Estimated by a model fitted to DFT

| compound | symmetry | system | theory | remark | result |
|---|---|---|---|---|---|
| monoclinic ZrO2 | P21/c | Ba on Zr's site next to La on Zr's site | surrogate HSE | shallow levels aren't counted | (+/0) defect level below the bottom of the conduction band 4.71 eV |
| θ-Al2O3 | #12 | antisite O on the Al sublattice adjacent to a Cl-for-O substitution (O_Al–Cl_O) | estimated HSE | shallow levels aren't counted | (0/-) defect level below the bottom of the conduction band 2.43 eV |